# Machine-learning estimates for materials that may not exist (not calculations)

Formula; Method; Remark; Estimated Tauc gap [eV]
melt-quenched amorphous Te9Se91; ML-r2SCAN with HSE06's shift; "a learned potential made the glass; this method failed a lab check"; 1.27